Q: What does ML-r²SCAN+rVV10 give for Al(111) on a PaIr₃(111) substrate (remark: this method failed a lab check)?
A: The interface separation energy is 4.4 J m-2.

Task: estimate the ML-r²SCAN+rVV10 result for ZrH₂(112) on a hexagonal Si₃N₄(10-10) substrate, lattice match 2 (remark: this method failed a lab check).
Answer: interface separation energy 2.7 J m-2

Task: estimate the ML-r²SCAN+rVV10 result for TbMg(100) on a SrTiN₂(001) substrate (remark: this method failed a lab check).
Answer: interface separation energy 1.6 J m-2

Q: What does ML-r²SCAN+rVV10 give for P63mc MoN(10-10) on Cmcm InVO4(001), fit 3 (remark: this method failed a lab check)?
A: The interface separation energy is 2.0 J m-2.